At the ML-DFT-r2SCAN level, P in Rh at 650 K shows a GB segregation free energy of -1.47 eV.

At the ML model of a dielectric-dependent hybrid + SOC level, the NaTa₀.₅Sb₀.₅O₃/Ba₀.₅Sr₀.₅Hf₀.₇₅Ti₀.₂₅O₃ heterojunction, pseudomorphic on Ba₀.₅Pb₀.₅Zr₀.₅Ge₀.₅O₃(001) (remark: this method failed a lab check) shows a conduction band step from NaTa₀.₅Sb₀.₅O₃ to Ba₀.₅Sr₀.₅Hf₀.₇₅Ti₀.₂₅O₃ of 0.11 eV.

According to ML-r2SCAN+rVV10 with HSE06 band edges, P63/mmc Zr(10-10) on Pmc21 InGaN2(010) [wurtzite (10-10)] (remark: this method failed a lab check) has a Schottky barrier Φ_n of -0.11 eV.

At the ML-r2SCAN+rVV10 with HSE06 band edges level, a vacant sodium site (Va_{Na}) in ordered Na₀.₄Li₁.₆O (C2/m, no. 12) (remark: further charges may be stable) shows a (0/1-) defect level above the top of the valence band of 1.35 eV.

At the ML-r2SCAN+rVV10 level, CsBiTeSe (C2/c) shows a valence-band hole effective mass of 1.27 m_0.

According to ML-DD-r2SCANH with spin-orbit coupling, Na₂BeSe₂ (R-3m, no. 166) has a predicted E_gap of 4.21 eV.

According to ML-OFR2, Ga₆Ir₂PtRh₃ (P-3m1, no. 164) has a predicted E_gap of 0.00 eV.

At the ML-r2SCAN+rVV10 level, N₁₅H₁₄F₂O₃S (P-1, no. 2) shows an effective mass of electrons of 16.6 m_0.

According to ML-r2SCAN+U, BaPb₂F₆ (Immm, no. 71) (remark: without LO-TO splitting) has a highest-frequency Γ mode without LO–TO splitting of 319 cm-1.

At the ML-HSE06 + SOC level, the In₀.₃₁₂₅Ga₀.₆₈₇₅As/AlAs₀.₇₅Sb₀.₂₅ heterojunction, pseudomorphic on In₀.₆₂₅Ga₀.₃₇₅P(001) (remark: this method failed a lab check) shows a conduction band step from In₀.₃₁₂₅Ga₀.₆₈₇₅As to AlAs₀.₇₅Sb₀.₂₅ of 0.49 eV.

At the ML-DFT-r2SCAN level, YZrCu4Si4 (P4/mmm) shows an unscreened plasma frequency of 4.12 eV.

According to ML-DFT-r2SCAN, C₁₇H₁₉NO₃ (P2₁, no. 4) (remark: without LO-TO splitting) has a highest-frequency Γ mode without LO–TO splitting of 3167 cm-1.

At the ML-DFT-r2SCAN level, RhPt₃Zn (Cmcm, no. 63) shows a rigidity modulus of 82 GPa.

At the ML-r2SCAN with HSE06 band edges level, Si(111) contacted by VPt (remark: this method failed a lab check) shows a Schottky barrier Φ_n of 0.65 eV.

At the ML-DFT-r2SCAN level, Li₂SmLaTe₄ (001) (P2/m, no. 10) shows a surface energy γ of 0.29 J m-2.

At the ML model of a dielectric-dependent hybrid + SOC level, the PbTiO₃/SrHf₀.₂₅Sn₀.₇₅O₃ heterojunction, pseudomorphic on PbSnO₃(001) (remark: this method failed a lab check) shows a conduction band step from PbTiO₃ to SrHf₀.₂₅Sn₀.₇₅O₃ of 1.28 eV.